# A fitted model's guesses for possibly hypothetical materials (not simulated directly)

| compound | symmetry | functional | plasma frequency [eV] |
|---|---|---|---|
| cubic Mn₅P₃ | Im3̄m, No. 229 | ML-r²SCAN | 2.38 |